Learned estimates of DFT results:

ML-r²SCAN predicts that Be2In5Sn2Mo10 (space group No. 16) has an RMS Fermi velocity of 3.1 ×10⁵ m/s.
ML-r²SCAN predicts that FrZn4P3 (space group No. 123) (300 K) has a lattice thermal diffusivity of 1.2 mm²/s.
ML-r²SCAN gives Ti4Ga2C3 (space group P-3m1) an imaginary part of the interband dielectric function at 1 eV of 32.
ML-r²SCAN predicts that Ag3ScS3 (space group No. 161) has a hole eff. mass (c direction) of 1.1 m0.
ML-r²SCAN predicts that Ti3Pb (space group No. 63) has a F_vib(100 K) of 26 meV atom⁻¹.
ML-r²SCAN predicts that Hf4Si2CN (space group No. 164) has a transverse wave speed c_T of 3.2 km/s.
ML-r²SCAN gives TiCo2Zn (space group No. 123) a cohesive energy per atom with spin-orbit coupling (SOC) of 4.1 eV/atom.
ML-r2SCAN+rVV10 predicts that a Ni(111)/MnP-structured NiSi(111) stack has an interlayer distance at the interface of 1.6 Å.